Approximate values: calculated results with some random noise added.

The approximate r2SCAN+rVV10 with HSE06 band edges electron barrier for the Zr9S2(001) [I41/amd]/Al2O3(01-12) [R-3c] interface (remark: this method failed a lab check: a barrier's change between two metals on one substrate) is 3.2 eV.
We consider a-Si0.6Ti0.4O2 in contact with Ge (remark: a learned potential made the glass; this method failed its lab check), for which the approximate r2SCAN with hybrid band edges electron barrier is about 2.12 eV.
In approximate r2SCAN with HSE06 band edges, the electron barrier associated with a film of NiSi2 on Cd2SeTe(001) (remark: this method failed a lab check: a barrier's change between two contacts on one III–V crystal; this method failed a lab check: a barrier's change between two nitrides or other such compounds on Si or Ge) is about 0.08 eV.
Next is a film of TiRe on AlGaN2(0001) (remark: this method failed its lab check), where approximate r2SCAN with HSE06 band edges puts the electron barrier at 0.37 eV.
Approximate r2SCAN+rVV10 with HSE06 band edges | the interface between Re(0001) and ZrO2(210) (polar orthorhombic hafnia structure) | electron barrier | about 2.13 eV
The entry for CoSi2 on β-Ga2O3(100) (remark: this method failed its lab check) records the approximate r2SCAN with HSE06 band edges electron barrier as about 0.54 eV.
The approximate r2SCAN with HSE06 band edges functional places the electron barrier for a film of Ca on AlGaN2(000-1) (remark: this method failed its lab check) at 1.7 eV.
We consider Ru(0001) on YOF(0001) (rhombohedral oxyfluoride structure), for which the approximate r2SCAN+rVV10 with HSE06 band edges electron barrier is about 2.6 eV.
For the MoTe2(001) [P21/m]/K2Se3(100) [Cmc21] interface (remark: this method failed a lab check: a barrier's change between two metals on one substrate), approximate r2SCAN+rVV10 with HSE06 band edges gives the electron barrier as about 0.5 eV.
In this work, the electron barrier for a film of Ta5Si3 on InAs(001) (remark: this method failed its lab check) at the approximate r2SCAN with HSE06 band edges level is -0.4 eV.
